Estimates, from a fitted model

# ML-estimated total thermal conductivity [W/m·K]; ML-estimated highest Raman-active frequency [meV]; ML-estimated Debye temperature θ_D [kelvin]; ML-estimated bulk modulus B [GPa]; ML-estimated modulus of rigidity [GPa]
BaP3: 1.96, 57.3, 267, 40.2, 24.4
Ni4N3: 24.4, 80.9, 488, 201, 82
Zn0.9Mg0.1Se: 5.3, 36.0, 271, 63, 26.6
RbAg5Te3 (P42/mnm): 0.190, 20.9, 139, 35.2, 11.6
CeOSnSe2: 0.84, 52.3, 213, 64, 26.5